# Output of a DFT surrogate

(100) Sb2Sr4Te surface [I-42d] | ML-r²SCAN | ionization energy 3.94 eV
calcium zinc oxide (CaZn2O3) [P-3m1], (0001) surface | ML-r²SCAN+U | ionization energy 5.61 eV
(110) ordered Cu3Ta0.5Nb0.5Se4 surface [F-43m] | ML-r²SCAN | ionization energy 4.78 eV
holmium rhodium oxide (HoRh3O6) [C2/m], (010) surface | ML-r²SCAN (remark: 4f levels left out) | ionization energy 4.51 eV
strontium zinc arsenide (Sr2ZnAs2) [Ibam], (010) surface | ML-r²SCAN | ionization energy 3.11 eV
(11-20) rubidium lead trichloride surface [R3c] | ML-r²SCAN | ionization energy 6.34 eV
NaLi3TeO5 [P-1], (010) surface | ML-r²SCAN | ionization energy 5.68 eV
barium zinc aluminum sulfide (BaZnAl2S5) [P2_1], (10-3) surface | ML-r²SCAN+rVV10 | ionization energy 5.82 eV
(201) AcH2I4La surface [C2] | ML-r²SCAN | ionization energy 6.30 eV
PbMn2F6 [Pmn21], (100) surface | ML-r²SCAN+U | ionization energy 5.98 eV
silver rhodium selenide (AgRhSe2) [P2_1/m], (100) surface | ML-r²SCAN+rVV10 | ionization energy 5.39 eV
Sr3MoO6 [P21/c], (11-1) surface | ML-r²SCAN | ionization energy 4.80 eV
Na3Ge5AsO14 [P321], (10-12) surface | ML-r²SCAN | ionization energy 6.17 eV
(110) Ag3As6Ge2Sn3 surface [I-43m] | ML-r²SCAN | ionization energy 5.00 eV
titanium tungsten oxide (TiW2O7) [Pc], (110) surface | ML-GGA-PBEsol | ionization energy 5.45 eV
lead rhenium oxide (PbReO3) [R-3], (10-10) surface | ML-r²SCAN+rVV10 | ionization energy 4.14 eV